However they are worded, all statements below give machine-learned estimates of the named method's results, not calculations or measurements. Some random noise has been added.

Turning to Ge (Fd-3m) with Cl occupying one Ge site sitting right next to Zn on the Ge sublattice, the ML-HSE06 defect binding energy (pair and separate parts all uncharged, positive means bound) amounts to 1.24 eV.
Modelling a layer of Cr(110) on a substrate of VC(110) (rock salt structure) with a sheet density of 6.9e14 Al atoms per cm² sandwiched between them (remark: this method has passed no lab check, and failed one on pairs that react) with ML-r2SCAN+rVV10, one finds that the relaxed interfacial work of separation is 3.07 J/m².
As for a defect pair in Ge (Fd-3m) with Sn occupying one Ge site next to an interstitial Co atom, the defect-pair binding energy (all species neutral, positive for attraction) with ML-HSE06 comes out at about 0.1 eV.
ML-HSE06 puts the interstitial detachment energy (cost of moving the added interstitial far from the cluster, all species neutral) for the defect in germanium made by adding F at an interstitial site to a complex of one vacancy and three As on adjoining lattice sites at 2.0 eV.
Using ML-r2SCAN, we find that the relaxed adhesion energy (work per area to split the interface, minimized over which surface keeps the impurity) for SiO2(101) (α-cristobalite structure) covered first with 0.89 ML of S and then with In(101) (remark: not checked against measurements) is 0.0 J/m2.
This section concerns a vacancy left by a missing O atom and Si at a site normally held by Be side by side in BeO, whose pair binding strength (energy by which the neutral pair lies below its separate neutral constituents) in ML-HSE06 is 0.7 eV.
For the Au-on-Si substitution and Bi on the C sublattice side by side in 4H-SiC, the defect-pair binding energy (all species neutral, positive for attraction) at the ML-HSE06 level of theory is 4.01 eV.
The binding energy (energy released when two neutral defects form a neutral pair) that ML-HSE06 assigns to the first-neighbour pair formed by an extra vanadium atom between lattice sites and a single Ni interstitial in BN (P63/mmc) is 1.99 eV.
In the ML-HSE06 description of the vacancy-dopant cluster AsSb3V in germanium, the vacancy-dopant cluster binding energy (amount by which the neutral cluster lies below all its isolated neutral parts) is 6.07 eV.
The ML-r2SCAN functional places the segregation energy (final minus initial energy as the dopant leaves the semiconductor interior for the best interface site) for interstitial S at the Ge(111) face beneath a layer of Yb (remark: an idealized interface) at -4.1 eV.
Applied to a single S atom replacing Si at the IrO2 (rutile type)/Si(111) interface (remark: an idealized interface), ML-r2SCAN gives the segregation energy (negative when the best interface site is more stable than a site inside the semiconductor) as -3.18 eV.
The table lists the ML-r2SCAN minimum segregation energy (interface minus semiconductor interior, at the most favourable site) for Ti at an interstitial site at the interface of Si(110) with an overlayer of Y (hcp) (remark: an idealized interface) as -2.5 eV.
According to ML-HSE06, the neutral-pair binding energy (positive when the pair is more stable than its separate neutral parts) for Ta occupying one B site and a single Bi atom replacing N on neighbouring sites in BN (F-43m) equals about -1.1 eV.
The table lists the ML-HSE06 pair binding energy (energy of the isolated neutral defects minus that of the neutral pair) for a single Cl interstitial with an interstitial Cl atom as its nearest neighbour in bulk 2H-MoS2 as 1.1 eV.
Within the ML-HSE06 approximation, the interstitial trapping energy (energy before capture minus energy after, neutral charge states throughout) for interstitial Ag attached to the dopant-decorated vacancy As2V in silicon takes the value 4.1 eV.
We report the ML-HSE06 binding energy (separated minus paired, all defects neutral) for substitutional Mg directly beside substitutional P in silicon as about 1.97 eV.
